Surrogate-model predictions

the hexagonal Ta2AlC(0001)/hexagonal LaGa2(0001) interface was studied in ML-predicted r2SCAN+rVV10, where its ideal work of separation (W_sep) equals 3.93 J m⁻². the orthorhombic Ru2Si(001)/rock-salt NdN(100) interface was studied in ML-predicted r2SCAN+rVV10 (remark: this method failed a lab check: work of separation), where its ideal work of separation (W_sep) equals 2.34 J m⁻². Within ML-predicted r2SCAN+rVV10, the cubic TaN(100)/orthorhombic PbCl2(100) interface (remark: this method failed a lab check: work of separation) is found to have an ideal work of separation (W_sep) of 1.34 J m⁻². Within ML-predicted r2SCAN+rVV10, the rhombohedral RbTmS2(10-14)/cubic GaAs(110) interface is found to have an ideal work of separation (W_sep) of 0.59 J m⁻². Within ML-predicted r2SCAN+rVV10, the Al(111)/Sn-terminated orthorhombic perovskite-structured SrSnO3(010) interface (remark: this method failed a lab check: a work of adhesion's change between two substrates) is found to have a separation work of 2.05 J m⁻². Within ML-predicted r2SCAN+rVV10, the rhombohedral LiCoO2(10-14)/rock-salt LiF(100) interface is found to have an ideal work of separation (W_sep) of 1.54 J m⁻². Within ML-predicted r2SCAN+rVV10, the marcasite-type CuSe2(010)/tetragonal Sn(100) interface is found to have an ideal work of separation (W_sep) of 0.61 J m⁻². Within ML-predicted r2SCAN+rVV10, I4/m Ta4N5(100) on P6/mmm SrPd5(10-10) is found to have an ideal work of separation (W_sep) of 2.95 J m⁻². the B2 YAg(110)/tetragonal CoSn2(101) interface was studied in ML-predicted r2SCAN+rVV10, where its ideal work of separation (W_sep) equals 2.14 J m⁻². Within ML-predicted r2SCAN+rVV10, the tetragonal BaNb4O6(001)/TiO2(100) [P42/mnm] interface (remark: this method failed a lab check: work of separation) is found to have an ideal work of separation (W_sep) of 1.22 J m⁻². the monoclinic TaAs2(10-1)/rutile IrO2(101) interface was studied in ML-predicted r2SCAN+rVV10, where its ideal work of separation (W_sep) equals 1.94 J m⁻². Within ML-predicted r2SCAN+rVV10, the cubic Co2MnSi(110)/tetragonal CuGaSe2(110) interface (remark: this method failed a lab check: work of separation) is found to have an ideal work of separation (W_sep) of 1.75 J m⁻². Pm-3m Sr3BiN(100) on P41212 SiO2(001) was studied in ML-predicted r2SCAN+rVV10, where its ideal work of separation (W_sep) equals 3.1 J m⁻². the rock-salt TbAs(100)/tetragonal Ni3P(110) interface was studied in ML-predicted r2SCAN+rVV10, where its ideal work of separation (W_sep) equals 1.82 J m⁻². the hexagonal WC(10-10)/cubic LaCd(111) interface was studied in ML-predicted r2SCAN+rVV10, where its ideal work of separation (W_sep) equals 2.87 J m⁻². Within ML-predicted r2SCAN+rVV10, the hexagonal AuSn(10-11)/cubic Pd3Sn(110) interface is found to have an ideal work of separation (W_sep) of 2.58 J m⁻².